Machine-learned estimates follow: all values approximate what the named method would give, and none is a calculation or measurement. Some random noise has been added.

Applied to a monovacancy with two B and two Mg substituted in its first shell in silicon (Si) (remark: all defects neutral), ML-predicted HSE06 gives the total cluster binding energy as 4.7 eV.
For a vacancy with four B on neighbouring lattice sites in diamond-cubic germanium after capturing one copper atom in an interstitial position (remark: all defects neutral), the ML-predicted HSE06 interstitial trapping energy is 2.5 eV.
According to ML-predicted HSE06, the binding energy (positive if they attract) (between neutral defects) for Zn on Ge's site next to interstitial H in diamond-cubic Ge (Fd-3m) equals 1.8 eV.
For an extra hafnium atom between lattice sites held at a monovacancy with two P substituted in its first shell in diamond-cubic Ge (Fd-3m) (remark: all defects neutral), ML-predicted HSE06 gives the incremental interstitial binding energy as 3.4 eV.
In the ML-predicted HSE06 description of the Sn-Re pair ($\mathrm{Sn_{Si}}$–$\mathrm{Re_{Si}}$) in diamond cubic elemental silicon (Fd$\bar{3}$m), the binding energy (positive if they attract) (between neutral defects) is -0.5 eV.
For the defect in diamond cubic elemental silicon made by adding the Al_i defect to the S2V complex, the trap binding energy (last interstitial only, all species neutral, positive if trapped) expected from ML-predicted HSE06 is 4.0 eV.
The ML-predicted HSE06 value of the total binding energy (fully separated minus clustered, neutral charge states throughout) for a vacant site bordered by two Sn and two Bi in substitutional positions in Si is 4.6 eV.
The ML-predicted HSE06 prediction for the E_bind (isolated defects minus complex) for neutral defects of indium on a lattice site adjacent to lithium on a lattice site in diamond cubic silicon (Fd-3m) is about 1.80 eV.
The ML-predicted HSE06 data give the binding energy Eb (neutral defects, positive = bound) for Zr on Ge's site next to interstitial Mn in zinc-blende SiGe (F-43m, an ordered alloy) as about 1.15 eV.
Result for a vacancy of Ge next to Y on Si's site in zinc-blende SiGe (F-43m, an ordered alloy), ML-predicted HSE06 level, binding energy (positive if they attract) (between neutral defects): 3.21 eV.
Here the binding energy (positive if they attract) (between neutral defects) for a defect pair of Cu substituting for Si and Nb substituting for Si in zinc-blende SiGe (long-range-ordered alloy) is given by ML-predicted HSE06 as about 1.2 eV.
ML-predicted HSE06 puts the binding energy (positive if they attract) (between neutral defects) for the Ca-Sr pair (Ca_{Ge}–Sr_{Ge}) in α-Ge at 2.33 eV.
For a single In3V defect in silicon (Si), the total binding energy (fully separated minus clustered, neutral charge states throughout) expected from ML-predicted HSE06 is about 5.3 eV.
Next is the Ta_i defect held at the vacancy-centred Sn2V cluster in diamond-cubic germanium, where ML-predicted HSE06 puts the incremental binding energy (separate cluster and interstitial minus the combined complex, all neutral) at 2.8 eV.
